formula  space group  theory  remark  result
zinc chromate (ZnCrO₄)  Cmcm, No. 63  ML-r2SCAN+U  -  average linear thermal expansivity at T = 300 K 11 10⁻⁶/K
Ca₄La₂Ge₄Ru₂Rh₅  R3m, No. 160  ML-r²SCAN  -  K0 86 GPa
a-SiO₂/(Lu,Y)Ox/a-HfO₂ (Lu:Y = 50:50 in the interlayer)  -  ML-r²SCAN  a learned potential made the glass; this method failed a lab check; the HfO2 is largely crystalline  Vth change -0.31 V
Cd(0001)/β-YF3-type YF₃(001) stack  -  ML-r2SCAN+rVV10  this method failed a lab check  work of separation 0.5 J/m2